Output of a DFT surrogate for real and hypothetical materials (not simulated directly)

- C17H19BrTi2Al (P-1): ML-r2SCAN+rVV10 formation energy from the elements -0.2 eV per atom
- ordered Mg0.2Zn0.8Se (R3m), selenium on the magnesium site: ML-r2SCAN with HSE06 band edges (remark: further charges may be stable) (+1/0) donor level above the valence band 0.6 eV
- Li-Ga-Ni-Ir compound LiGa4NiIr2 (Fm-3m): ML-r2SCAN meta-GGA bulk resistivity at room temperature 18 uOhm cm
- KRb2Zn6Cd3Te24 (P-1): ML-r2SCAN+rVV10 formation energy from the elements -0.4 eV per atom
- Tl3Ni on amorphous Al2O3: ML-r2SCAN meta-GGA (remark: a learned potential made the glass; this method failed a lab check) effective work function 3.8 eV
- Y8C3Se4S (R-3m): ML-HSE06 hybrid DFT predicted band gap Eg 0.0 eV
- scandium indium sulfide ScInS3 (C2/m), vacancy-mediated scandium self-diffusion, ion charge: 1, path: the easiest: ML-HSE06 on a learned potential's paths activation barrier for hopping 1.3 eV
- BaTiO3/K0.5Ag0.5Ta0.5Nb0.5O3 heterojunction (substrate: La0.5Y0.5ScO3(001)): an ML model of a dielectric-dependent hybrid with spin–orbit coupling (remark: this method failed a lab check) VBM of BaTiO3 relative to K0.5Ag0.5Ta0.5Nb0.5O3 0.0 eV
- ZnSeBr4 (I-4), (100) slab: ML-r2SCAN meta-GGA surface formation energy 0.1 J m⁻²
- SrSnO3/LaYO3 heterojunction (substrate: BaSnO3(001)): an ML model of a dielectric-dependent hybrid with spin–orbit coupling (remark: this method failed a lab check) CBM of LaYO3 relative to SrSnO3 3.4 eV
- Hf2SiN (Immm): ML-r2SCAN, from the Fermi surface direction-averaged plasma frequency 5.1 eV
- strontium nickel oxide Sr2NiO3 (Immm), (001) slab: ML-r2SCAN+rVV10 surface formation energy 0.8 J m⁻²
- In0.8125Ga0.1875As0.5625P0.4375/Al0.25Ga0.75As0.8125Sb0.1875 heterojunction (substrate: InP(001)): ML-HSE06 with spin–orbit coupling (remark: this method failed a lab check) VBM of In0.8125Ga0.1875As0.5625P0.4375 relative to Al0.25Ga0.75As0.8125Sb0.1875 -0.3 eV
- monolayer WS2 contacted by Os(10-10): ML-r2SCAN+rVV10 unrelaxed work of separation W_sep 1.6 J m⁻²
- hexagonal CdSe(0001)A/WO2(0001) (P6_3/mmc) interface, fit 2: ML-r2SCAN+rVV10 with HSE06 band edges VBM of CdSe relative to WO2 0.0 eV
- NaSr2IO6 (P1), (-111) slab, from the bulk band edges: ML-HSE06 hybrid DFT E_vac − E_VBM 6.9 eV
- monoclinic In2Ge2O7(010)/rhombohedral MgCN2(01-12) interface, fit 2: ML-r2SCAN+rVV10 with HSE06 band edges VBM of In2Ge2O7 relative to MgCN2 -1.7 eV
- Li4Ca2MgGe2N6 (C2/m), rhodium-on-magnesium substitution: ML-HSE06 hybrid DFT (remark: further charges may be stable) (0/-1) acceptor level above the valence band 3.1 eV
- Ac7Ti2Te2 (Imm2), Ti migration by the vacancy mechanism, path: the easiest: ML-r2SCAN on a learned potential's paths activation barrier for hopping 1.5 eV
- chlorobenzoic acid (P2_1): ML-r2SCAN meta-GGA effective mass of a hole (m*h) 7 m_0
- crystalline HfRe/HfO2, with 7 interfacial O atoms per nm²: ML-r2SCAN meta-GGA (remark: a learned potential made the glass) unrelaxed work of separation 4.0 J m⁻²
- K6O(SO4)2 (Fm-3m), (111) slab: ML-r2SCAN+rVV10 E_vac − E_VBM 3.5 eV
- C14H28N2O12Zn (P-1): ML-HSE06 hybrid DFT predicted band gap Eg 4.3 eV
- Rb2ZnIn3Ga6I13 (Pnma): ML-r2SCAN+rVV10 (remark: without LO-TO splitting) top zone-centre optical mode 194 cm⁻¹